TiAl$_{3}$/InAlP$_{2}$ (001) contact by ML-r²SCAN → interface energy 0.71 J/m²
Ru$_{2}$B$_{3}$/ZnS (001) contact by ML-r²SCAN → interface energy 1.47 J/m²